# Approximate values from a learned model for real and hypothetical materials (not calculations)

orthorhombic Ba2 I2 O1 (Ibam)
functional: ML-HSE06
high-frequency dielectric constant ε_∞: 3.67